Surrogate-model predictions

## trigonal HfSe2 (0001) with an orthorhombic Ta5B6 (010) overlayer
estimated r²SCAN+rVV10 results
remark: this method failed a lab check: work of separation
work per unit area to separate the interface into two free surfaces: 0.64 J/m^2

## trirutile MgSb2O6 (001) with a cubic VN (100) overlayer
estimated r²SCAN+rVV10 results
remark: this method failed a lab check: work of separation
work per unit area to separate the interface into two free surfaces: 3.1 J/m^2

## hexagonal Na3As (10-10) with a cubic YPt3 (111) overlayer
estimated r²SCAN+rVV10 results
remark: this method failed a lab check: work of separation
work per unit area to separate the interface into two free surfaces: 1.27 J/m^2

## L12 NbRh3 (100) with a hexagonal Co (0001) overlayer
estimated r²SCAN+rVV10 results
work per unit area to separate the interface into two free surfaces: 4.88 J/m^2

## Cu3Au (111) bonded to Sr-terminated SrZrO3 (101) (orthorhombic perovskite structure)
estimated r²SCAN+rVV10 results
remark: this method failed a lab check: a work of adhesion's change between two substrates
reversible work per unit area to separate the interface into two free surfaces: 1.26 J/m^2

## cubic SiC2N4 (111) with a trigonal PtS2 (0001) overlayer
estimated r²SCAN+rVV10 results
work per unit area to separate the interface into two free surfaces: 0.4 J/m^2

## hexagonal YCu5 (0001) with a L12 Ni3Si (111) overlayer
estimated r²SCAN+rVV10 results
work per unit area to separate the interface into two free surfaces: 3.83 J/m^2

## cubic RuSi (110) with a cubic SiGe (110) overlayer
estimated r²SCAN+rVV10 results
work per unit area to separate the interface into two free surfaces: 2.84 J/m^2

## cubic TaIr3 (110) with a cubic LaSn3 (110) overlayer
estimated r²SCAN+rVV10 results
work per unit area to separate the interface into two free surfaces: 3.66 J/m^2

## cubic ZrRh3 (110) with a D022 NbGa3 (001) overlayer
estimated r²SCAN+rVV10 results
work per unit area to separate the interface into two free surfaces: 4.27 J/m^2

## Pm-3m LuMg(110) on I4/mmm In(101)
estimated r²SCAN+rVV10 results
work per unit area to separate the interface into two free surfaces: 2.07 J/m^2

## rhombohedral RbHoSe2 (10-11) with a cubic Na2Se (111) overlayer
estimated r²SCAN+rVV10 results
work per unit area to separate the interface into two free surfaces: 0.33 J/m^2

## P63/mmc CaIn2P2(0001) on P42/nmc HfO2(100)
estimated r²SCAN+rVV10 results
work per unit area to separate the interface into two free surfaces: 0.88 J/m^2

## C2/c CaAl4O7(100) on P63/mmc CaIn2P2(0001)
estimated r²SCAN+rVV10 results
work per unit area to separate the interface into two free surfaces: 0.85 J/m^2

## orthorhombic Cr3C2 (001) with a monoclinic NbSb2 (001) overlayer
estimated r²SCAN+rVV10 results
work per unit area to separate the interface into two free surfaces: 3.78 J/m^2

## Ni (111) bonded to O-terminated PdCoO2 (0001) (delafossite structure)
estimated r²SCAN+rVV10 results
remark: this method has passed no lab check, and failed one on pairs that react
reversible work per unit area to separate the interface into two free surfaces: 3.68 J/m^2

## rhombohedral RbNdS2 (0001) with a fcc Th (111) overlayer
estimated r²SCAN+rVV10 results
remark: this method failed a lab check: work of separation
work per unit area to separate the interface into two free surfaces: 0.21 J/m^2

## R-3m RbLaSe2(10-14) on I4/mmm Rb2HgO2(001)
estimated r²SCAN+rVV10 results
work per unit area to separate the interface into two free surfaces: 0.2 J/m^2

## hexagonal Ho (0001) with a tetragonal TaMoN (001) overlayer
estimated r²SCAN+rVV10 results
work per unit area to separate the interface into two free surfaces: 2.59 J/m^2

## A15 Nb3Au (111) with a cubic LaRh2 (100) overlayer
estimated r²SCAN+rVV10 results
work per unit area to separate the interface into two free surfaces: 3.99 J/m^2

## Cmcm TaB(010) on Pm-3m NbRh3(110)
estimated r²SCAN+rVV10 results
work per unit area to separate the interface into two free surfaces: 5.78 J/m^2

## monoclinic InTaO4 (010) with a trigonal CaMg2N2 (10-11) overlayer
estimated r²SCAN+rVV10 results
work per unit area to separate the interface into two free surfaces: 1.46 J/m^2

## Li (110) bonded to La2SiO5 (100) (X1 oxyorthosilicate structure)
estimated r²SCAN+rVV10 results
remark: this method failed a lab check: a work of adhesion's change between two substrates
reversible work per unit area to separate the interface into two free surfaces: 1.04 J/m^2

## cubic CsBr (110) with a hexagonal KSnAs (10-10) overlayer
estimated r²SCAN+rVV10 results
work per unit area to separate the interface into two free surfaces: 0.29 J/m^2

## cubic KTaO3 (100) with a cubic ZnSe (100) overlayer
estimated r²SCAN+rVV10 results
work per unit area to separate the interface into two free surfaces: 0.77 J/m^2

## Fm-3m Al(100) on P4/mmm MnPd(110)
estimated r²SCAN+rVV10 results
work per unit area to separate the interface into two free surfaces: 3.33 J/m^2

## tetragonal FePt (101) with an α-Ga (100) overlayer
estimated r²SCAN+rVV10 results
work per unit area to separate the interface into two free surfaces: 3.05 J/m^2

## tetragonal AgInSe2 (101) with a cubic DyH2 (111) overlayer
estimated r²SCAN+rVV10 results
remark: this method failed a lab check: work of separation
work per unit area to separate the interface into two free surfaces: 1.36 J/m^2

## P-31m Ta2N(10-10) on C2/m Ni3Sn4(100)
estimated r²SCAN+rVV10 results
work per unit area to separate the interface into two free surfaces: 3.5 J/m^2

## bcc Nb (110) with a TaN (10-10) (P-6m2) overlayer
estimated r²SCAN+rVV10 results
work per unit area to separate the interface into two free surfaces: 3.87 J/m^2

## Fm-3m Fe3Si(110) on Fm-3m CoO(100)
estimated r²SCAN+rVV10 results
remark: this method failed a lab check: work of separation
work per unit area to separate the interface into two free surfaces: 1.06 J/m^2

## rhombohedral B13C2 (01-15) with a hexagonal Ti2AlC (0001) overlayer
estimated r²SCAN+rVV10 results
work per unit area to separate the interface into two free surfaces: 4.89 J/m^2